Surrogate-model predictions

formula	system	method	remark	(0/+) level relative to the valence band maximum [eV]
monoclinic HfO2	W-Fe pair (W_Hf–Fe_Hf)	surrogate DFT-HSE06	shallow levels aren't counted	2.77